Read every value below as a machine-learned estimate of what the stated method would give, not as a calculation or measurement. Some random noise has been added.

According to estimated HSE06, the neutral-pair binding energy (positive when the pair is more stable than its separate neutral parts) for the nearest-neighbour pair of As occupying one O site and N occupying one O site in ZrSiO4 equals 0.5 eV.
Using estimated HSE06, we find that the defect-pair binding energy (all species neutral, positive for attraction) for the 1NN complex of a vacancy left by a missing Ce atom with P at a site normally held by O in fluorite CeO2 is 5.8 eV.
The estimated HSE06 number for the defect-pair binding energy of one O atom in place of a host Se atom paired with the H adatom at nearest-neighbour distance in monolayer WSe2 (remark: all defects neutral) is 0.86 eV.
According to estimated HSE06, the binding energy (separated minus paired, all defects neutral) for the nearest-neighbour pair of interstitial Nb and interstitial Zr in ZnO equals -0.1 eV.
Going by estimated HSE06, the binding energy (drop in energy from two distant neutral defects to one neutral pair) for an added Li atom on top of the layer paired with the Li adatom at nearest-neighbour distance in monolayer MoTe2 should be 1.06 eV.
Checked the estimated HSE06 pair dissociation energy (energy needed to split the neutral pair into isolated neutral defects) for an interstitial B atom in the first coordination shell of C on the As sublattice in AlAs (F-43m) and got 4.20 eV.
Here the binding energy (neutral pair relative to its separate neutral parts, positive if bound) for a complex of the W interstitial and the Fe-on-In substitution at nearest-neighbour separation in In0.5Ga0.5As, with In and Ga in alternate (001) planes (the real alloy is mostly random) is given by estimated HSE06 as 1.6 eV.
The predicted pairwise binding energy for an interstitial Co atom paired with one F atom in place of a host As atom at nearest-neighbour distance in AlAs (F-43m) (remark: all defects neutral), using estimated HSE06, is about 1.8 eV.
In the estimated HSE06 description of the nearest-neighbour pair of Ga at a site normally held by Hf and an empty O lattice site in HfSiO4 (I41/amd), the binding energy (cost of moving the two defects far apart, all species neutral) is about 4.2 eV.
The value we adopt for the estimated HSE06 pair binding energy of C substituting for Si as a nearest neighbour of Pt at an interstitial site in Si2N2O (remark: all defects neutral) is 2.1 eV.
The estimated HSE06 defect-pair binding energy for one Mo atom in an interstitial position and Br occupying one O site side by side in La2O3 (remark: all defects neutral) is about 0.41 eV.
